Estimated by a model fitted to DFT

Q: What does ML-predicted HSE06 give for the nearest-neighbour configuration of Ta at a site normally held by Hf and Sc substituting for Hf in monoclinic HfO2?
A: The defect-pair binding energy for Sc_Hf(-1) + Ta_Hf(-1) → Sc_Hf–Ta_Hf(-2) is -0.15 eV.